Machine-learning estimates, not calculations

At the surrogate r2SCAN+rVV10 level, cubic BaNbO3(100)/hexagonal PtSn(10-10) shows a work of separation of 1.3 J m⁻².